Crystal & Space group & System & Method & Specific surface energy [J/m2] \\
\hline
BiP2O6F & C2221 & (110) slab & ML-DFT-r2SCAN & 0.43 \\
ScGeNbO6 & Pbcn & (111) slab & ML-DFT-r2SCAN & 1.19 \\
CePa3S4 & P4/mmm & (110) surface & ML-r2SCAN+rVV10 & 1.21 \\
SrAs3 & C2/m & (201) slab & ML-DFT-r2SCAN & 0.56 \\